B1 LiF (100)/tetragonal BiOF (001) interface | ML-r²SCAN+rVV10 (remark: this method failed a lab check) | work per unit area to separate the interface into two free surfaces: 0.4 J m⁻²
bct In (110)/monoclinic ZrSe$_{3}$ (001) interface | ML-r²SCAN+rVV10 (remark: this method failed a lab check) | work per unit area to separate the interface into two free surfaces: 0.6 J m⁻²
trigonal BaSb$_{2}$O$_{6}$ (10-11)/trigonal HfS$_{2}$ (0001) interface | ML-r²SCAN+rVV10 (remark: this method failed a lab check) | work per unit area to separate the interface into two free surfaces: 0.3 J m⁻²
tetragonal TaAs (101)/orthorhombic perovskite YScO$_{3}$ (001) interface | ML-r²SCAN+rVV10 (remark: this method failed a lab check) | work per unit area to separate the interface into two free surfaces: 2.1 J m⁻²
P63mc CdSe(11-20) on P42/mnm MgTa2O6(100) | ML-r²SCAN+rVV10 (remark: this method failed a lab check) | work per unit area to separate the interface into two free surfaces: 0.5 J m⁻²
ε-GaSe (0001)/cubic Ge (100) interface, fit 3 | ML-r²SCAN+rVV10 (remark: this method failed a lab check) | work per unit area to separate the interface into two free surfaces: 0.3 J m⁻²
hexagonal CrSi$_{2}$ (10-10)/cubic ErAuSn (110) interface | ML-r²SCAN+rVV10 (remark: this method failed a lab check) | work per unit area to separate the interface into two free surfaces: 2.8 J m⁻²
Fm-3m NaF(100) on Fd-3m C(110) | ML-r²SCAN+rVV10 (remark: this method failed a lab check) | work per unit area to separate the interface into two free surfaces: 0.3 J m⁻²
P-62m Pd2Si(11-21) on P21/c As2Se3(010) | ML-r²SCAN+rVV10 (remark: this method failed a lab check) | work per unit area to separate the interface into two free surfaces: 0.8 J m⁻²
orthorhombic YGe$_{3}$ (010)/rhombohedral Sb$_{2}$Te$_{3}$ (0001) interface | ML-r²SCAN+rVV10 (remark: this method failed a lab check) | work per unit area to separate the interface into two free surfaces: 1.4 J m⁻²
Pnma Sn2S3(001) on F-43m NbRuSb(100), fit 2 | ML-r²SCAN+rVV10 (remark: this method failed a lab check) | work per unit area to separate the interface into two free surfaces: 1.5 J m⁻²
orthorhombic NiSi (011)/scheelite-type CaZnF$_{4}$ (001) interface | ML-r²SCAN+rVV10 (remark: this method failed a lab check) | work per unit area to separate the interface into two free surfaces: 0.9 J m⁻²
tetragonal Nb$_{4}$O$_{5}$ (100)/TiO$_{2}$ (100) [P4$_{2}$/mnm] interface | ML-r²SCAN+rVV10 (remark: this method failed a lab check) | work per unit area to separate the interface into two free surfaces: 2.5 J m⁻²
hexagonal BN (0001)/monoclinic Al$_{2}$O$_{3}$ (100) interface | ML-r²SCAN+rVV10 (remark: this method failed a lab check) | work per unit area to separate the interface into two free surfaces: 0.4 J m⁻²
I4/mcm TiSb2(101) on P63/mmc MnTe(10-10) | ML-r²SCAN+rVV10 (remark: this method failed a lab check) | work per unit area to separate the interface into two free surfaces: 0.7 J m⁻²
cubic PbTe (100)/ilmenite-type CaSnO$_{3}$ (0001) interface | ML-r²SCAN+rVV10 (remark: this method failed a lab check) | work per unit area to separate the interface into two free surfaces: 0.5 J m⁻²
hexagonal Ti$_{2}$GaC (0001)/tetragonal BiOF (001) interface | ML-r²SCAN+rVV10 (remark: this method failed a lab check) | work per unit area to separate the interface into two free surfaces: 3.0 J m⁻²
rhombohedral Y$_{2}$C (0001)/cubic Si (111) interface | ML-r²SCAN+rVV10 (remark: this method failed a lab check) | work per unit area to separate the interface into two free surfaces: 2.9 J m⁻²
cubic V$_{3}$Sn (111)/rhombohedral MgAl$_{2}$Se$_{4}$ (0001) interface | ML-r²SCAN+rVV10 (remark: this method failed a lab check) | work per unit area to separate the interface into two free surfaces: 1.0 J m⁻²
trigonal SiO$_{2}$ (01-11)/orthorhombic LaGaO$_{3}$ (110) interface | ML-r²SCAN+rVV10 (remark: this method failed a lab check) | work per unit area to separate the interface into two free surfaces: 2.3 J m⁻²
orthorhombic Ag$_{3}$AsS$_{4}$ (010)/tetragonal Cu$_{2}$ZnGeSe$_{4}$ (101) interface | ML-r²SCAN+rVV10 (remark: this method failed a lab check) | work per unit area to separate the interface into two free surfaces: 0.5 J m⁻²
R-3m CdCl2(0001) on Pm-3n V3Sb(100) | ML-r²SCAN+rVV10 (remark: this method failed a lab check) | work per unit area to separate the interface into two free surfaces: 1.0 J m⁻²
rhombohedral NaInSe$_{2}$ (10-14)/orthorhombic SrHfO$_{3}$ (001) interface, fit 3 | ML-r²SCAN+rVV10 (remark: this method failed a lab check) | work per unit area to separate the interface into two free surfaces: 0.8 J m⁻²
P63mc BeO(10-10) on P63/m Si3N4(0001) | ML-r²SCAN+rVV10 (remark: this method failed a lab check) | work per unit area to separate the interface into two free surfaces: 2.4 J m⁻²